Within ML-r2SCAN+rVV10, Sn₃ZnLa₄O₁₁ (space group C2/m) is found to have a formation energy of -2.73 eV per atom.

Nb₃ScO₆ (space group R32) was studied in ML-r²SCAN, where its shear modulus equals 106 GPa.

Within ML-r2SCAN with HSE06's shift, amorphous Hf42Si41Co17 oxide (remark: a learned potential made the glass; this method failed a lab check) is found to have a predicted Tauc gap energy E_T of 4.89 eV.

The (501) surface of TlTaWO6 (space group Ima2) (from the bulk band edges) was studied in ML-r²SCAN, where its valence band maximum below the vacuum level equals 7.51 eV.

Within ML-r2SCAN with HSE06 band edges, Pd₂Si on an AlGaN₂(10-10) substrate (remark: this method failed a lab check) is found to have a Φ_Bn of 1.90 eV.

Within ML-r2SCAN with HSE06 band edges, a vacant vanadium site (Va_{V}) in V₁₈Ca₂BaO₄₈ (space group P-1) (remark: further charges may be stable) is found to have a (+/0) level relative to the valence band maximum of 0.93 eV.

Substitutional phosphorus on the sulfur site (PS) in germanium disulfide (space group P2₁/c) (at the defect's most favorable μ limit) was studied in ML-r2SCAN+rVV10 with HSE06 band edges (remark: further charges may be stable), where its E_form (E_F at midgap) equals 1.21 eV.

A (11-20)-oriented surface of molybdenum trisulfide (space group R3c) was studied in ML-r²SCAN, where its valence band maximum below the vacuum level equals 5.47 eV.